# Neural-network predictions for materials that may not exist

Q: What does ML-r2SCAN+rVV10 give for AgMg(110) on LiYF4(112) (scheelite structure) (remark: this method failed a lab check)?
A: The ideal work of separation is 0.56 J/m^2.

Q: What does ML-r2SCAN+D3 give for amorphous Ge–Si–Se–S (39 at.% Ge, 17 at.% Si, 21 at.% Se and 23 at.% S) (remark: a learned potential made the glass)?
A: The formation energy per atom is -0.16 eV per atom.

Task: estimate the ML model of a dielectric-dependent hybrid + SOC result for KNbO3/Y0.5Bi0.5ScO3 on KTa0.25Nb0.75O3(001) (remark: this method failed a lab check).
Answer: conduction band offset E_c(Y0.5Bi0.5ScO3) − E_c(KNbO3) 2.08 eV

Task: estimate the ML-r2SCAN result for As2BaF (Pmmn).
Answer: plasma frequency ω_p 3.68 eV

Task: estimate the ML-r2SCAN+rVV10 with HSE06 band edges result for the PdBi2/1L MoSSe (Se side down) junction (remark: this method failed a lab check).
Answer: n-type Schottky barrier height 0.51 eV

Q: What does ML-r2SCAN+rVV10 with HSE06 band edges give for the Sn vacancy (V_Sn) in zinc tin phosphide (I-42d) (at the defect's most favorable μ limit) (remark: further charges may be stable)?
A: The defect formation energy at mid-gap is 1.95 eV.

Task: estimate the ML-r2SCAN+rVV10 result for BiCu2RaSb (P4/nmm).
Answer: shear modulus μ 28.1 GPa

Q: What does ML-HSE06 on a learned potential's paths give for V_S migration in AsHS2 (Cc) (ion charge: -2, path: the easiest)?
A: The barrier height for migration is 0.63 eV.

Q: What does ML-HSE06 give for AlBiIn2S6 (20-1) (P2_1/m) (from the bulk band edges)?
A: The ionisation energy is 6.64 eV.

Q: What does ML-r2SCAN+rVV10 give for amorphous Ge19Si23Sn5Te53 (remark: a learned potential made the glass)?
A: The formation energy per atom is 0.04 eV per atom.

Q: What does ML-HSE06 + SOC give for the junction between Hg0.3125Zn0.6875S and AlAs0.875Sb0.125 grown on GaAs(001) (remark: this method failed a lab check)?
A: The valence band offset E_v(Hg0.3125Zn0.6875S) − E_v(AlAs0.875Sb0.125) is -0.96 eV.

Q: What does ML-HSE06 give for amorphous Ge26As24Te34Se16 (remark: a learned potential made the glass)?
A: The predicted gap without tail states is 1.49 eV.

Q: What does ML-r2SCAN give for B2BaMnO6 (0001) (R-3)?
A: The ionisation energy is 3.49 eV.

Task: estimate the ML-HSE06 + SOC result for Si0.125Ge0.875/InAs on Cd0.3125Mg0.6875S(110) (remark: this method failed a lab check).
Answer: valence band offset E_v(Si0.125Ge0.875) − E_v(InAs) 0.24 eV

Task: estimate the ML-r2SCAN+rVV10 result for CrB(010) on LiH(100) (remark: this method failed a lab check).
Answer: ideal work of separation 1.86 J/m^2

Task: estimate the ML-r2SCAN+rVV10 result for Ba7Sm4In4SeS20 (Cmc21).
Answer: average lattice thermal conductivity κ_L at room temperature without isotope scattering (Boltzmann transport equation, r2SCAN) 1.03 W/m-K